Predictions of a model fitted to DFT for possibly hypothetical materials

compound	symmetry	case	method	VBM depth below vacuum [eV]
Mg6Ge2Si	Immm	(110) surface, from the bulk band edges	ML-HSE	3.34
H5Sb3O10(010) surface	No. 2	from the bulk band edges	ML-HSE	8.44